# Machine-learning estimates for materials that may not exist

ML-r²SCAN gives Th2InAu2 [P4/mbm] an intrinsic resistivity at 300 K of 58 uOhm cm. ML-PBEsol+SOC gives Y2HfN3 [P-3m1] an intrinsic resistivity at 300 K of 14.3 uOhm cm. ML-r²SCAN gives CaPdGe (calcium palladium germanide) [Pbcm] an intrinsic resistivity at 300 K of 41.3 uOhm cm. ML-r²SCAN gives MoSe (molybdenum selenide) [C2/m] an intrinsic resistivity at 300 K of 134 uOhm cm. ML-r²SCAN gives Zr3Zn5Cu5 [Pm-3m] an intrinsic resistivity at 300 K of 38.1 uOhm cm. ML-PBEsol+SOC predicts that Sr3Cd2Bi3Pt3 intermetallic [P-3m1] has an intrinsic resistivity at 300 K of 48 uOhm cm. ML-PBEsol predicts that Ni4IrPt intermetallic [Fm-3m] has an intrinsic resistivity at 300 K of 7.6 uOhm cm. ML-PBEsol+SOC gives Ag3BiSe4 (silver bismuth selenide) [C2/m] an intrinsic resistivity at 300 K of 75 uOhm cm. ML-r²SCAN gives Sr2In3Au3 intermetallic [Pmmm] an intrinsic resistivity at 300 K of 27.5 uOhm cm. ML-r²SCAN gives B3C5Li4 [Pmm2] an intrinsic resistivity at 300 K of 8.5 uOhm cm. ML-r²SCAN gives MgHf3B8 (magnesium hafnium boride) [P6/mmm] an intrinsic resistivity at 300 K of 9.2 uOhm cm. ML-r²SCAN predicts that Sc10In2Sn3Se15 (scandium indium tin selenide) [Ama2] has an intrinsic resistivity at 300 K of 76 uOhm cm. ML-r²SCAN predicts that TiTaNb2C4 [R-3m] has an intrinsic resistivity at 300 K of 24.4 uOhm cm. ML-PBEsol predicts that Mn4PdPt4 intermetallic [I4/mmm] has an intrinsic resistivity at 300 K of 14.1 uOhm cm. ML-r²SCAN gives Mg2Sn2B (magnesium tin boride) [Immm] an intrinsic resistivity at 300 K of 18.2 uOhm cm. ML-r²SCAN predicts that BCRe2 [P-6m2] has an intrinsic resistivity at 300 K of 11.0 uOhm cm. ML-r²SCAN predicts that TlAgS2 [I-42d] has an intrinsic resistivity at 300 K of 71 uOhm cm. ML-r²SCAN gives As18In15PdRu3 [P6/mmm] an intrinsic resistivity at 300 K of 133 uOhm cm. ML-r²SCAN predicts that TiMnRh intermetallic [Cmcm] has an intrinsic resistivity at 300 K of 26.9 uOhm cm. ML-r²SCAN predicts that MgPd2Si2 (magnesium palladium silicide) [I4/mmm] has an intrinsic resistivity at 300 K of 18.3 uOhm cm. ML-r²SCAN gives ScZrO3 [Pm-3m] an intrinsic resistivity at 300 K of 49 uOhm cm. ML-r²SCAN gives HfFe4Sb (hafnium iron antimonide) [F-43m] an intrinsic resistivity at 300 K of 66 uOhm cm. ML-PBEsol+SOC gives Hf4GaP [I422] an intrinsic resistivity at 300 K of 29.9 uOhm cm. ML-PBEsol+SOC predicts that CrN (chromium nitride) [Pm-3m] has an intrinsic resistivity at 300 K of 34.0 uOhm cm. ML-r²SCAN gives Y2Fe5GaB2 [P4/mbm] an intrinsic resistivity at 300 K of 82 uOhm cm. ML-PBEsol gives ZnSn4 intermetallic [R-3m] an intrinsic resistivity at 300 K of 10.3 uOhm cm. ML-r²SCAN gives Y5V21Si6 (yttrium vanadium silicide) [Cmmm] an intrinsic resistivity at 300 K of 162 uOhm cm. ML-r²SCAN predicts that Zr2NbVZn intermetallic [P4mm] has an intrinsic resistivity at 300 K of 69 uOhm cm. ML-r²SCAN gives AgNi4Se8 (silver nickel selenide) [F-43m] an intrinsic resistivity at 300 K of 73 uOhm cm. ML-PBEsol gives Cu4Bi2O (copper bismuth oxide) [Cmcm] an intrinsic resistivity at 300 K of 33.4 uOhm cm. ML-r²SCAN gives Al2B11Mo3V3 [P-42m] an intrinsic resistivity at 300 K of 24.9 uOhm cm. ML-r²SCAN predicts that Ti3Rh2In3 intermetallic [P-62m] has an intrinsic resistivity at 300 K of 51 uOhm cm.